Machine-learning estimates, not calculations

1. MgO [Fm-3m], P migration by the interstitial mechanism, rock-salt, charge +5: ML-r2SCAN meta-GGA migration barrier 3.2 eV